CuMg3O4 in P-43m, cubic, native O interstitial, under the most favorable growth conditions for the defect by ML-r2SCAN with HSE06 band edges (remark: further charges may be stable) => formation energy for E_F in the middle of the band gap 2.2 eV
(11-22) NbO6TiY surface in P-31c, trigonal by ML-DFT (r2SCAN) => ionisation energy 7.2 eV
ordered Cd0.5Zn0.5S in Pmc21, orthorhombic, interstitial H, under the most favorable growth conditions for the defect by ML-r2SCAN with HSE06 band edges (remark: further charges may be stable) => formation energy for E_F in the middle of the band gap 1.5 eV
R-3c IrF3(01-12) grown on Pm-3m TiIr3(100), fit 2 by ML-r2SCAN+rVV10 (remark: this method failed a lab check) => W_sep 3.2 J m⁻²